Surrogate-model predictions for real and hypothetical materials

crystal	space group	case	functional	remark	result
SrZnRh2	P-1	(1-11) surface	ML-r2SCAN+rVV10	-	electron work function 3.52 eV
amorphous As₁₆Ge₁₇Te₆₇	-	-	ML-HSE06	a learned potential made the glass	predicted Eg (without band tails) 1.31 eV